Rough figures, taken from calculations and perturbed at random.

Within approximate r²SCAN+rVV10 with HSE06 band edges, the electron barrier for R-3m Bi(01-12) on F-43m NbRuSb(110) (remark: this method failed a lab check: a barrier's change between two metals on one substrate) comes to about 0.1 eV.
Using approximate r²SCAN+rVV10 with HSE06 band edges, we find that the electron barrier for Sr-terminated SrHfO<sub>3</sub>(010) (orthorhombic perovskite structure) with a K(110) overlayer is 1.00 eV.
With approximate r²SCAN+rVV10 with HSE06 band edges, the electron barrier for a PtSn<sub>2</sub>(111) [Fm-3m] contact on Bi<sub>2</sub>TeO<sub>6</sub>(010) [Cmce] (remark: this method failed a lab check: a barrier's change between two metals on one substrate) is 0.37 eV.
When Ba on α-Ga2O3(0001) (remark: this method failed its lab check) is treated with approximate r²SCAN with HSE06 band edges, the electron barrier is about -0.39 eV.
The approximate r²SCAN+rVV10 with HSE06 band edges functional places the electron barrier for a LuRh<sub>2</sub>(110) [Fd-3m] contact on CdZnTe<sub>2</sub>(100) [P-4m2] [zincblende (110)] (remark: this method failed a lab check: a barrier's change between two metals on one substrate) at about 0.66 eV.
The approximate r²SCAN with HSE06 band edges number for the electron barrier of AlN(0001) covered by CaAl<sub>2</sub> (remark: this method failed its lab check) is about 2.0 eV.
Modelling AlGaAs<sub>2</sub>(001) covered by V<sub>3</sub>Si (remark: this method failed a lab check: a barrier's change between two contacts on one III–V crystal; this method failed a lab check: a barrier's change between two nitrides or other such compounds on Si or Ge) with approximate r²SCAN with HSE06 band edges, one finds that the electron barrier is about 0.8 eV.
Using approximate r²SCAN with HSE06 band edges, we find that the electron barrier for β-Ga<sub>2</sub>O<sub>3</sub>(001) covered by Rh<sub>3</sub>Se<sub>8</sub> (remark: this method failed its lab check) is 1.48 eV.
If you need the electron barrier for O-terminated diamond(111) covered by Ni<sub>3</sub>B (remark: this method failed its lab check), approximate r²SCAN with HSE06 band edges gives about 2.81 eV.
Here the electron barrier for monolayer Bi2Te3 on Sb(01-12) (remark: this method failed a lab check: a barrier's change between two contacts, against spectra) is given by approximate r²SCAN+rVV10 with HSE06 band edges as -0.5 eV.
The value we adopt for the approximate r²SCAN+rVV10 with HSE06 band edges electron barrier of a Cr<sub>3</sub>C(001) [Pnma] contact on V<sub>2</sub>O<sub>5</sub>(001) [P2<sub>1</sub>/m] (remark: this method failed a lab check: a barrier's change between two metals on one substrate) is about 0.14 eV.
Approximate r²SCAN with HSE06 band edges electron barrier for HfSi2 on 6H-SiC(000-1) (remark: this method failed its lab check): about 0.60 eV.
We report the approximate r²SCAN with HSE06 band edges electron barrier for Si(111) covered by PdSi, with interfacial Li (remark: this method failed its lab check) as about 0.13 eV.
